Rough figures, taken from calculations and perturbed at random

Calculations on the Be-O pair (Be_Si–O_i) in 4H-CSi with approximate HSE06 (remark: Be_Si–O_i can rearrange into a lower defect) yield a binding energy of the complex (positive means attraction) for neutral pair from neutral constituents of 2.73 eV. Calculations on the N-Li pair (N_O–Li_i) in OZn with approximate HSE06 (remark: N_O–Li_i(+4) may not be converged; the host may rearrange around N_O(+3)) yield a binding energy of the complex (positive means attraction) for Fermi level at the valence band maximum of -1.29 eV. Calculations on Sn on Si's site next to interstitial Cu in diamond cubic Si [Fd-3m] with approximate HSE06 yield a binding energy of the complex (positive means attraction) for (Sn_Si–Cu_i)^0 from Sn_Si^0 + Cu_i^0 of 0.17 eV. Calculations on the Al-C pair (Al_Zr–C_O) in monoclinic O2Zr with approximate HSE06 (remark: the host may rearrange around Al_Zr–C_O(+5); Al_Zr–C_O(+5) may not be converged) yield a trap level E_t − E_v (+5/+3) of 1.95 eV.